Machine-learning estimates:

Within ML-HSE06 hybrid DFT, Ra4Ag8Ge4Te3Se12O in P-1 is found to have a refractive index of 2.55.

Within ML-r2SCAN+rVV10, La₆SnTe₅ in No. 74 is found to have a reflectance (λ = 550 nm) of 27.3 %.

Within ML-r2SCAN meta-GGA, Sc₃HfN₄ in No. 65 is found to have an absorption cross section per particle volume (C_abs/V) for a small sphere immersed in water, 700 to 1350 nm of 30.3 μm²/μm³.

NaAg2OsCl8 in P2/m was studied in ML-r2SCAN+rVV10, where its spin polarization at E_F equals 15 %.

Within ML-r2SCAN meta-GGA, SrLaAgGe in No. 216 is found to have a spectral position of the reflectivity minimum of 691 nm.

Within ML-r2SCAN meta-GGA, HfZr₂Al in No. 99 is found to have a ρ_0λ product of 14.1 ×10⁻¹⁶ Ω m².

Mg₃FeIr₂Ga₃ in No. 189 was studied in ML-r2SCAN meta-GGA, where its reflectance (λ = 650 nm) equals 62.5 %.

NiSn(BO₃)₂ in No. 13 was studied in ML-r2SCAN+U, where its stiffness matrix element C12 equals 128 GPa.

Within ML-r2SCAN meta-GGA, Ca3Zn in Pnma is found to have an imaginary part of the interband dielectric function at 1.25 eV of 17.4.

Within ML-HSE06 hybrid DFT, LaCrF₆ in No. 148 is found to have a below-bandgap Fresnel reflectance of 0.0404.

Within ML-r2SCAN meta-GGA, Dy₂H₄S in No. 166 is found to have a highest infrared intensity among the vibrational modes of 7493 km/mol.

melt-quenched amorphous Hf₁₃Sb₃₃Te₃₃Se₂₁ was studied in ML-r2SCAN+rVV10 (remark: a learned potential made the glass), where its average coordination number Z equals 3.3.

Within ML-r2SCAN+U shifted to the HSE06 gap, V(SeO₄)F in No. 2 is found to have an Abbe number (ν_d) of 13.9.

Within ML-r2SCAN shifted to the HSE06 gap, CaAgP in No. 109 is found to have a refractive-index anisotropy at 589 nm of 0.43.

Within ML-r2SCAN+U shifted to the HSE06 gap, CuCr₃(P₂O₇)₂ in No. 14 is found to have an absorption coefficient at 589 nm from direct transitions of 0.0 per μm.

Sc₂Pt in No. 129 was studied in ML-r2SCAN meta-GGA, where its √⟨v_F²⟩ equals 2.98 ×10⁵ m/s.

α-manganese tetrafluoride (300 K) was studied in ML-r2SCAN+U, where its phonon thermal diffusivity equals 0.88 mm²/s.

The point defect Zr_Y in YSc₂N₃ in No. 164 was studied in ML-HSE06 hybrid DFT (remark: further charges may be stable), where its (0/−) CTL below the CBM equals 0.01 eV.

Within ML-r2SCAN meta-GGA, Al₁₂Co₆Cu₂Ir in No. 62 is found to have an absorption cross section per particle volume (C_abs/V) for a small sphere immersed in water, 400 to 700 nm of 16.3 μm²/μm³.

Within ML-r2SCAN meta-GGA, Sr₅Ag₂ in No. 15 is found to have a smallest principal plasma frequency of 2.03 eV.

Within ML-r2SCAN meta-GGA, Cd₄SbP₃ in No. 7 (300 K) is found to have a lattice thermal conductivity κ_L for 100 nm grains of 0.65 W/mK.

Within ML-r2SCAN+U, Ba₂FeTaS₆ in No. 225 is found to have an energy separation to the next valence band of the same spin of 0.003 eV.

Sc₃Cu₂In in No. 123 was studied in ML-r2SCAN meta-GGA, where its bulk/shear modulus ratio equals 2.01.

PrBr₃ (praseodymium bromide) in No. 63 (300 K) was studied in ML-r2SCAN+rVV10, where its median group speed of heat-conducting phonon modes equals 1.66 km s⁻¹.